## Cs3Rb3GaBP4 (R-3, #148), P vacancy (VP), under the most favorable growth conditions for the defect
ML-r2SCAN+rVV10 with HSE06 band edges results
remark: further charges may be stable
defect formation enthalpy with the Fermi energy at midgap: 1.4 eV

## Sn0.7Nb0.3S2.15 on top of InP
ML-r2SCAN with hybrid band edges results
remark: a learned potential made the glass; this method failed a lab check
barrier height for electrons going from the semiconductor to the insulator: 1.0 eV